Estimates for ideal, clean interfaces

compound	method	W_sep [J/m²]
P63/mmc Ti3SiC2(0001) on Fm-3m YH2(111)	surrogate r2SCAN+rVV10	2.39
P42/nmc HgI2(001) on I-42d CuGaTe2(110)	surrogate r2SCAN+rVV10	0.24